Machine-learning estimates, not calculations

With ML-r2SCAN+rVV10, we obtain for the FeB-structured HfSi(210)–TiAl(101) interface (remark: this method has passed no lab check, and failed one on pairs that react) a reversible work per unit area to separate the interface into two free surfaces of 3.04 J m⁻².